Machine-learning estimates, not calculations

{"compound": "SiC", "space_group": "P63mc", "system": "Ba_C–V_C pair with charge +2, 4H", "method": "ML-predicted r2SCAN", "migration enthalpy [eV]": 5.17}
{"compound": "InGaAs2", "system": "interstitial Si atoms in charge state 0, ordered zinc-blende", "method": "estimated r2SCAN", "kinetic barrier to long-range diffusion [eV]": 0.6}
{"compound": "Al2O3", "space_group": "R-3c", "system": "interstitial P atom, q = +1, corundum", "method": "estimated r2SCAN", "rate-limiting migration barrier [eV]": 2.05}
{"compound": "HfO2", "space_group": "P21/c", "system": "Au on interstitial sites in the +1 charge state, monoclinic", "method": "ML-r2SCAN", "energy barrier for diffusion (excluding formation) [eV]": 2.41}
{"compound": "GaSb", "space_group": "F-43m", "system": "0 state of Cd on Ga moving with a neighbouring V_Ga, zinc-blende", "method": "estimated HSE06", "diffusion barrier [eV]": 1.73}
{"compound": "In2O3", "system": "interstitial Ti in the +3 charge state, bixbyite", "method": "ML-r2SCAN", "migration barrier [eV]": 1.45}